Calculated results with some random noise added

Task: estimate the approximate HSE06 result for Mn substituting for Ga and one C atom in place of a host Ga atom on neighbouring sites in wurtzite GaN (P63mc).
Answer: binding energy (positive if they attract) (C_Ga(+1) + Mn_Ga(-1) → C_Ga–Mn_Ga(0)) 0.7 eV